Estimates, from a fitted model

Columns: ML-estimated formation enthalpy [eV per atom]; ML-estimated bulk modulus B [GPa]; ML-estimated Young's modulus [GPa]
Os$_2$Sc$_5$: -0.42 100 108
Zr0.94Sc0.06O2: -3.80 190 230
BiZn$_{13}$: -0.03 70 91
Mo$_{1.45}$Pt$_{0.55}$: -0.15 300 287
In0.05Mo1.95C: -0.11 300 349
VAg22P8: 0.01 90 67
Sr2Zn3Sn2C3O15: -2.08 100 101
O$_{16}$Sn$_5$Tm$_4$: -2.82 190 241
FeMn$_2$: -0.04 130 209
NiSi$_2$Zr: -0.79 150 236
Cs$_3$GaH$_6$: -0.30 11 18.9
Ni$_2$PtSi: -0.54 230 234
IRh: -0.17 48 50
BaO$_{10}$Te$_3$: -1.48 90 112
orthorhombic AlCrTa [Cmcm]: -0.22 180 244
Al$_2$K$_6$O$_{11}$P$_2$: -2.72 52 68